Estimates from a network trained on simulations for materials that may not exist

With ML-DFT (r2SCAN), we obtain for the (113) surface of Ti6CuGa [P4/mmm] a surface energy of 2.04 J m⁻².

With ML-r2SCAN and r2SCAN+rVV10, we obtain for Ba12PoTe2Se6S3 [P-1] an optical permittivity ε_opt of 4.99.

Calculations on YInAl2O6 [Pmn21] with ML-DFT (r2SCAN) yield an optical permittivity ε_opt of 3.89.

Calculations on KC4O2F2 [P2/c] with ML-DFT (r2SCAN) (remark: without LO-TO splitting) yield a highest Γ-point phonon frequency of 1769 1/cm.

With ML-DFT (r2SCAN), we obtain for a neutral Fe vacancy in CaFeIrSi2 [I-4m2] (Fe-rich) a formation energy of 1.07 eV.

With ML-DFT (r2SCAN), we obtain for glassy Si28.8Sc5.5O65.8 (remark: a learned potential made the glass) an estimated energy gap including band tails of 4.58 eV.

With ML-r2SCAN+rVV10, we obtain for a Sb(0001)/CaMoO4(112) (scheelite structure) stack (remark: this method failed a lab check) a work of interfacial separation per unit area of 0.30 J m⁻².

Calculations on PdSi on top of 4H-SiC(0001) with ML-r2SCAN with HSE06 band edges (remark: this method failed a lab check) yield an electron injection barrier of 1.65 eV.

With ML-r2SCAN+rVV10, we obtain for an Ir(001)/Ca-terminated CaSnO3(010) (orthorhombic perovskite structure) stack (remark: this method failed a lab check) a work of interfacial separation per unit area of 1.37 J m⁻².

Calculations on SrSbF7 [P-1] with ML-GW (G0W0 from r2SCAN) yield an estimated band gap Eg of 8.98 eV.

With ML-hybrid DFT (HSE06), we obtain for palladium(III) chloride [C2/c] an estimated band gap Eg of 1.24 eV.

With an ML model of a dielectric-dependent hybrid with spin–orbit coupling, we obtain for the interface of β-(AlxGa1−x)2O3 (x = 0.25) with β-Al1.25In0.25Ga0.5O3, (001) orientation, at the in-plane lattice constant of β-AlGaO3 (remark: this method failed a lab check) a VBO (β-Al0.5Ga1.5O3 − β-Al1.25In0.25Ga0.5O3) of 0.17 eV.